Calculated results with some random noise added

HfO2 in Pca21, Ti on Hf's site next to interstitial H / approximate DFT-HSE06 / association energy ((Ti<sub>Hf</sub>–H<sub>i</sub>)<sup>0</sup> from Ti<sub>Hf</sub><sup>-</sup> + H<sub>i</sub><sup>+</sup>, positive if bound): 0.56 eV
alpha-Al2O3 in R-3c, C on O's site next to a vacancy of O / approximate DFT-HSE06 (remark: C_O–v_O(+5) can rearrange into a lower defect; C_O–v_O(+5) may not be converged) / association energy ((C<sub>O</sub>–Vac<sub>O</sub>)<sup>5+</sup> from C<sub>O</sub><sup>3+</sup> + Vac<sub>O</sub><sup>2+</sup>, positive if bound): -1.57 eV
monoclinic ZrO2 in P21/c, Al on Zr's site next to Si on Zr's site / approximate DFT-HSE06 / association energy (neutral defects, positive if bound): 0.43 eV
wurtzite gallium mononitride in P6<sub>3</sub>mc, Ga-site Mn next to N-site F / approximate DFT-HSE06 / association energy ((F<sub>N</sub>–Mn<sub>Ga</sub>)<sup>-</sup> from F<sub>N</sub><sup>0</sup> + Mn<sub>Ga</sub><sup>-</sup>, positive if bound): 0.96 eV
quartz (silicon(IV) oxide) in P3<sub>2</sub>21, Si-site Mg next to Si-site C / approximate DFT-HSE06 (remark: C_Si–Mg_Si can rearrange into a lower defect) / association energy ((C<sub>Si</sub>–Mg<sub>Si</sub>)<sup>-</sup> from C<sub>Si</sub><sup>0</sup> + Mg<sub>Si</sub><sup>-</sup>, positive if bound): 1.48 eV